Machine-learning estimates, not calculations

- Ca3WO6(10-1) [P21/c]/GaBO3(10-11) [R-3c]: surrogate r2SCAN+rVV10 work of separation 1.4 J/m²
- P63/mmc Hf2S(0001) on Pnnm RuAs2(101): surrogate r2SCAN+rVV10 (remark: this method failed a lab check: work of separation) work of separation 4.1 J/m²
- Y3Ge5(010) [Fdd2]/Gd2BiO2(101) [I4/mmm]: surrogate r2SCAN+rVV10 work of separation 1.4 J/m²
- Rh2P(100) [Fm-3m]/NaMgF3(101) [Pnma]: surrogate r2SCAN+rVV10 (remark: this method failed a lab check: work of separation) work of separation 0.9 J/m²
- Ni(111)/Sc-terminated ScB2(11−21) interface: surrogate r2SCAN+rVV10 (remark: this method has passed no lab check, and failed one on pairs that react) work of separation 3.1 J/m²
- CuAu(101)/corundum-type Ga2O3(0001) interface: surrogate r2SCAN+rVV10 (remark: this method failed a lab check: a work of adhesion's change between two substrates) work of separation 1.2 J/m²
- Ti2InN(0001) [P63/mmc]/MgAl2Se4(0001) [R-3m]: surrogate r2SCAN+rVV10 (remark: this method failed a lab check: work of separation) work of separation 1.3 J/m²
- Mo5Ge3(100) [I4/mcm]/TiGe2(111) [Fddd]: surrogate r2SCAN+rVV10 work of separation 2.6 J/m²
- CoSi2(110) [Fm-3m]/LaRh2(110) [Fd-3m]: surrogate r2SCAN+rVV10 work of separation 3.8 J/m²
- FeRh(110) [Pm-3m]/Sc2S3(001) [Fddd]: surrogate r2SCAN+rVV10 (remark: this method failed a lab check: work of separation) work of separation 1.6 J/m²
- Ir(110) [Fm-3m]/Ir3Si(110) [I4/mcm]: surrogate r2SCAN+rVV10 work of separation 5.3 J/m²
- Ti2N(210) [P42/mnm]/TaN(100) [Fm-3m]: surrogate r2SCAN+rVV10 work of separation 3.7 J/m²
- LuIr2(100) [Fd-3m]/Fe4N(100) [Pm-3m]: surrogate r2SCAN+rVV10 work of separation 5.1 J/m²
- TbAs(100) [Fm-3m]/YB12(100) [Fm-3m]: surrogate r2SCAN+rVV10 work of separation 1.6 J/m²
- Pm-3m HfIr3(100) on I41/amd YSi2(103): surrogate r2SCAN+rVV10 work of separation 5.8 J/m²
- P63mc MoN(11-20) on R-3m B6O(01-12): surrogate r2SCAN+rVV10 (remark: this method failed a lab check: work of separation) work of separation 3.9 J/m²
- AuZn(111) [Pm-3m]/Sc5Ge3(0001) [P63/mcm]: surrogate r2SCAN+rVV10 work of separation 3.2 J/m²
- Zr(0001)/Si-terminated Ti3SiC2(0001) interface: surrogate r2SCAN+rVV10 (remark: this method has passed no lab check, and failed one on pairs that react) work of separation 4.4 J/m²
- Pt2Si3(10-10) [P63/mmc]/KNbO3(100) [Amm2]: surrogate r2SCAN+rVV10 (remark: this method failed a lab check: work of separation) work of separation 0.7 J/m²
- Pd(111) [Fm-3m]/Sn(110) [I41/amd]: surrogate r2SCAN+rVV10 work of separation 3.1 J/m²
- Pnma TiB(001) on Pm-3m ScPt(110): surrogate r2SCAN+rVV10 work of separation 3.3 J/m²
- GaAs(110) [F-43m]/FeSe2(101) [Pnnm]: surrogate r2SCAN+rVV10 work of separation 0.8 J/m²
- Sb(0001)/NbSi2(0001) interface: surrogate r2SCAN+rVV10 (remark: this method has passed no lab check, and failed one on pairs that react) work of separation 1.2 J/m²
- C(0001) [P63/mmc]/LuNiSb(100) [F-43m]: surrogate r2SCAN+rVV10 (remark: this method failed a lab check: work of separation) work of separation 0.5 J/m²